Machine-learning estimates, not calculations

Task: estimate the ML-predicted r2SCAN+rVV10 result for a rhombohedral HgIn(10-14)/hexagonal TaB2(10-12) junction.
Answer: W_sep 2.32 J/m²

Task: estimate the ML-predicted r2SCAN+rVV10 result for a cubic Sr3SnO(100)/t-HfO2(001) junction (remark: this method failed a lab check: work of separation).
Answer: W_sep 1.89 J/m²

Task: estimate the ML-predicted r2SCAN+rVV10 result for a MAX-phase Ti2GaN(0001)/hexagonal GaN(10-10) junction (remark: this method failed a lab check: work of separation).
Answer: W_sep 3.4 J/m²

Q: What does ML-predicted r2SCAN+rVV10 give for a cubic TiN(100)/NaCl-type PaN(100) junction?
A: The W_sep is 1.99 J/m².

Q: What does ML-predicted r2SCAN+rVV10 give for a cubic HfB12(111)/orthorhombic Mo2C(010) junction?
A: The W_sep is 5.41 J/m².

Q: What does ML-predicted r2SCAN+rVV10 give for Pnma SrSnO3(010) on P-421m BaTe3(001)?
A: The W_sep is 0.44 J/m².

Task: estimate the ML-predicted r2SCAN+rVV10 result for a hexagonal LiPd(10-10)/orthorhombic YGe3(010) junction.
Answer: W_sep 3.11 J/m²

Q: What does ML-predicted r2SCAN+rVV10 give for a cubic LuMg(111)/cubic YIr2(111) junction?
A: The W_sep is 4.59 J/m².